{"formula": "Zr₄As₂O₁₃", "sg": "C2, monoclinic", "case": "(11-1) slab", "xc": "ML-DFT (r2SCAN)", "isotropic part of the surface stress tensor (positive for tension) [N/m]": 1.74}